# Learned estimates of DFT results for known or invented materials (not first-principles results)

Task: estimate the ML-r2SCAN meta-GGA result for a neutral O vacancy in TiMnO$_{4}$ (space group Cmcm, orthorhombic) (at the O-rich extreme).
Answer: defect formation energy 2.44 eV

Q: What does ML-r2SCAN+rVV10 give for a neutral As vacancy in Ca$_{3}$Al$_{2}$As$_{4}$ (space group C2/c, monoclinic) (at the As-rich extreme)?
A: The defect formation energy is 3.59 eV.

Q: What does ML-GGA-PBEsol give for a neutral O vacancy in Sr3TiO5 (space group Pmmn) (O-rich)?
A: The defect formation energy is 5.84 eV.

Task: estimate the ML-r2SCAN meta-GGA result for a neutral Si vacancy in Pt2Si (space group Pnma) (Si-rich).
Answer: defect formation energy 1.70 eV

Q: What does ML-r2SCAN meta-GGA give for a neutral Ag vacancy in Ba$_{2}$Pt$_{5}$Ag$_{5}$ (space group Pmmm, orthorhombic) (at the Ag-rich extreme)?
A: The defect formation energy is 0.79 eV.

Q: What does ML-r2SCAN meta-GGA give for a neutral Sn vacancy in Ti$_{6}$VSn (space group P$\bar{6}$m2, hexagonal) (at the Sn-rich extreme)?
A: The defect formation energy is 3.69 eV.

Q: What does ML-r2SCAN meta-GGA give for a neutral C vacancy in MgZr$_{3}$C (space group Pm$\bar{3}$m, cubic) (at the C-rich extreme)?
A: The defect formation energy is 2.75 eV.

Task: estimate the ML-r2SCAN meta-GGA result for a neutral Y vacancy in Ba$_{2}$YLi$_{5}$S$_{6}$ (space group C2/m, monoclinic) (at the Y-rich extreme).
Answer: defect formation energy 9.70 eV

Task: estimate the ML-r2SCAN+rVV10 result for a neutral Br vacancy in KAuBr$_{4}$ (space group P2$_{1}$/c, monoclinic) (at the Br-rich extreme).
Answer: defect formation energy 1.16 eV

Q: What does ML-r2SCAN meta-GGA give for a neutral C vacancy in Sr3Ga5Sn2Mo8C7 (space group Pmma) (C-rich)?
A: The defect formation energy is 1.60 eV.

Task: estimate the ML-r2SCAN meta-GGA result for a neutral O vacancy in orthorhombic SZO (space group Pnma, orthorhombic) (at the O-rich extreme).
Answer: defect formation energy 7.08 eV

Q: What does ML-r2SCAN+rVV10 give for a neutral In vacancy in CsRbNaInSb$_{2}$ (space group P$\bar{1}$, triclinic) (at the In-rich extreme)?
A: The defect formation energy is 2.18 eV.

Task: estimate the ML-r2SCAN meta-GGA result for a neutral O vacancy in AcCrOTe$_{2}$ (space group C2/m, monoclinic) (at the O-rich extreme).
Answer: defect formation energy 5.33 eV

Q: What does ML-r2SCAN meta-GGA give for a neutral W vacancy in NiW (space group Pnma) (W-rich)?
A: The defect formation energy is 2.55 eV.

Q: What does ML-r2SCAN meta-GGA give for a neutral Pd vacancy in Y$_{3}$Pd$_{2}$Au$_{9}$ (space group Imm2, orthorhombic) (at the Pd-rich extreme)?
A: The defect formation energy is 0.99 eV.

Q: What does ML-r2SCAN meta-GGA give for a neutral S vacancy in PdHfS$_{4}$ (space group P2/c, monoclinic) (at the S-rich extreme)?
A: The defect formation energy is 1.14 eV.

Task: estimate the ML-r2SCAN+rVV10 result for a neutral S vacancy in thallium indium disulfide (space group I4/mcm, tetragonal) (at the S-rich extreme).
Answer: defect formation energy 2.21 eV

Task: estimate the ML-r2SCAN meta-GGA result for a neutral Co vacancy in Co$_{4}$Ge (space group I4/m, tetragonal) (at the Co-rich extreme).
Answer: defect formation energy 0.71 eV

Task: estimate the ML-r2SCAN meta-GGA result for a neutral Y vacancy in LaYPd$_{2}$Co$_{2}$ (space group P$\bar{3}$m1, trigonal) (at the Y-rich extreme).
Answer: defect formation energy 3.01 eV

Task: estimate the ML-r2SCAN meta-GGA result for a neutral Ni vacancy in Be$_{6}$NiB$_{4}$C$_{2}$ (space group P4mm, tetragonal) (at the Ni-rich extreme).
Answer: defect formation energy 1.66 eV

Task: estimate the ML-r2SCAN meta-GGA result for a neutral Rh vacancy in La$_{2}$CrRh$_{9}$F$_{6}$ (space group P6/mmm, hexagonal) (at the Rh-rich extreme).
Answer: defect formation energy 0.38 eV

Task: estimate the ML-r2SCAN meta-GGA result for a neutral O vacancy in barium tellurite (space group P2$_{1}$/m, monoclinic) (at the O-rich extreme).
Answer: defect formation energy 2.82 eV

Q: What does ML-r2SCAN meta-GGA give for a neutral O vacancy in KNaGe2O3 (space group R32) (O-rich)?
A: The defect formation energy is 4.64 eV.

Q: What does ML-r2SCAN meta-GGA give for a neutral Ni vacancy in Ni$_{3}$As (space group I$\bar{4}$, tetragonal) (at the Ni-rich extreme)?
A: The defect formation energy is 0.26 eV.